## TiNiPt(105) [#71]
ML-r2SCAN meta-GGA results
surface energy γ: 1.98 J/m^2

## Ba2AuCu6 [P-3m1], (10-13) surface
ML-r2SCAN meta-GGA results
surface energy γ: 0.66 J/m^2

## Na7Cd2(10-12) [#164]
ML-r2SCAN+rVV10 results
surface energy γ: 0.32 J/m^2

## NaCr2Se4(11-1) [#10]
ML-r2SCAN meta-GGA results
surface energy γ: 0.36 J/m^2

## TaP(10-11) [#194]
ML-r2SCAN meta-GGA results
surface energy γ: 2.01 J/m^2

## SrAg3In2(10-10) [#194]
ML-r2SCAN meta-GGA results
surface energy γ: 0.74 J/m^2

## Fe4Rh2Pd3(10-1) [#12]
ML-r2SCAN meta-GGA results
surface energy γ: 1.95 J/m^2

## VMo(010) [#65]
ML-r2SCAN meta-GGA results
surface energy γ: 2.91 J/m^2

## Ba4PtO6 [R-3c], (01-12) surface
ML-r2SCAN meta-GGA results
surface energy γ: 0.91 J/m^2

## NbON(11-1) [#14]
ML-DFT (PBEsol) results
surface energy γ: 1.39 J/m^2

## Li4Ag5Pd5Pt7(11-1) [#8]
ML-r2SCAN meta-GGA results
surface energy γ: 1.41 J/m^2

## CsPTe2Se(011) [#36]
ML-r2SCAN+rVV10 results
surface energy γ: 0.23 J/m^2

## AgZn2Al3(110) [#36]
ML-r2SCAN meta-GGA results
surface energy γ: 0.79 J/m^2

## Ca2LuInSe4(110) [#65]
ML-r2SCAN meta-GGA results
surface energy γ: 0.45 J/m^2

## Sc2Ir3Ru(20-21) [#194]
ML-r2SCAN meta-GGA results
surface energy γ: 2.31 J/m^2

## MgPd2(10-10) [#191]
ML-r2SCAN meta-GGA results
surface energy γ: 1.49 J/m^2

## CuRhTe2(10-10) [#164]
ML-r2SCAN meta-GGA results
surface energy γ: 0.50 J/m^2

## PbGeSe4(101) [#11]
ML-r2SCAN meta-GGA results
surface energy γ: 0.13 J/m^2

## CsMg(BF4)3(11-20) [#167]
ML-r2SCAN meta-GGA results
surface energy γ: 0.21 J/m^2

## CrRu3Si4 [P21], (20-1) surface
ML-r2SCAN meta-GGA results
surface energy γ: 2.06 J/m^2

## KAg3GaPd3O12 [R-3], (3-2-12) surface
ML-r2SCAN meta-GGA results
surface energy γ: 0.98 J/m^2

## PbSn2GeTe4(11-1) [#8]
ML-r2SCAN+rVV10 results
surface energy γ: 0.35 J/m^2

## Sc2AsInSe(10-10) [#194]
ML-r2SCAN meta-GGA results
surface energy γ: 0.68 J/m^2

## Zr4Zn9Pb2O21(101) [#1]
ML-r2SCAN+rVV10 results
surface energy γ: 1.23 J/m^2